Values estimated by a neural network for known or invented materials:

With ML-r2SCAN meta-GGA, we obtain for orthorhombic Li2Zr3O7 (lithium zirconium oxide) in Pnma (evaluated at temperature T = 300 K) a median free path ℓ of the phonons that carry heat of 31 nm.